Machine-learning estimates, not calculations

When an O interstitial beside a Cu_i interstitial in monoclinic HfO2 (P21/c) is calculated with estimated HSE06, the binding energy (positive if they attract) (between neutral defects) is 3.91 eV.